Surrogate-model predictions

We ran estimated r²SCAN+rVV10 on a film of cubic BaO(100) on cubic CsH(100) and found that its work of separation is 0.25 J/m².